# Surrogate-model predictions for known or invented materials (not first-principles results)

a film of trigonal La2O3(0001) on tetragonal PbClF(001), lattice match 2 was studied in ML-r²SCAN+rVV10 (remark: this method failed a lab check), where its work of separation equals 0.50 J/m².